BaAgP(10-10)/MoO3(100) stack by ML-r²SCAN+rVV10 with HSE06 band edges -> valence offset (film less substrate) 3.11 eV
SrTiO3(110)/hexagonal CdS(11-20) stack by ML-r²SCAN+rVV10 with HSE06 band edges -> valence offset (film less substrate) -1.04 eV
SrMg2Sb2(10-11)/Fe2GeS3(010) (Cc) stack by ML-r²SCAN+rVV10 with HSE06 band edges -> valence offset (film less substrate) 0.73 eV
Ca2Ta2O7(100)/CuBSe2(101) stack by ML-r²SCAN+rVV10 with HSE06 band edges -> valence offset (film less substrate) -1.43 eV
BaBiO3(111)/Si(111) stack by ML-r²SCAN+rVV10 with HSE06 band edges -> valence offset (film less substrate) -0.24 eV
LiI(100)/LiCoO2(10-14) stack by ML-r²SCAN+rVV10 with HSE06 band edges -> valence offset (film less substrate) 0.63 eV
F-43m AlP(110) on R-3m CuRhO2(10-11) by ML-r²SCAN+rVV10 with HSE06 band edges -> valence offset (film less substrate) 0.07 eV
SiO2(110) (I-42d)/CaCrO4(100) stack by ML-r²SCAN+rVV10 with HSE06 band edges -> valence offset (film less substrate) -0.59 eV
NaF(100)/MgSe(100) stack, lattice match 2 by ML-r²SCAN+rVV10 with HSE06 band edges -> valence offset (film less substrate) -5.09 eV
t-ZrO2(100)/Y3TaO7(100) stack, lattice match 2 by ML-r²SCAN+rVV10 with HSE06 band edges -> valence offset (film less substrate) -0.69 eV
SrMg2N2(10-11)/TeO2(110) stack by ML-r²SCAN+rVV10 with HSE06 band edges -> valence offset (film less substrate) 1.59 eV
CsCuO(100)/AlGaN2(010) [wurtzite (10-10)] stack, lattice match 2 by ML-r²SCAN+rVV10 with HSE06 band edges -> valence offset (film less substrate) 1.37 eV
Cd2GeAs4(001)/Te2O5(100) stack by ML-r²SCAN+rVV10 with HSE06 band edges -> valence offset (film less substrate) 2.39 eV
LiZnP(110)/orthorhombic perovskite BaTiO3(010) stack, lattice match 2 by ML-r²SCAN+rVV10 with HSE06 band edges -> valence offset (film less substrate) 3.33 eV
Sc2Si2O7(010)/Gd2Sn2O7(100) stack by ML-r²SCAN+rVV10 with HSE06 band edges (remark: 4f levels left out) -> valence offset (film less substrate) -0.23 eV
Pnma P2O5(100) on Fm-3m BaTe(100) by ML-r²SCAN+rVV10 with HSE06 band edges -> valence offset (film less substrate) -6.52 eV